Machine-learning estimates for known or invented materials (not simulated directly)

Task: estimate the ML-r2SCAN result for BiAu<sub>2</sub>Mg<sub>5</sub> [Pbam].
Answer: ω<sub>p</sub>,min 3.90 eV

Q: What does ML-r²SCAN + spin-orbit coupling give for C<sub>17</sub>H<sub>10</sub>BrN<sub>3</sub>O<sub>2</sub> [P-1]?
A: The spin-splitting coefficient α<sub>CB</sub> is 0.0000 eV Å.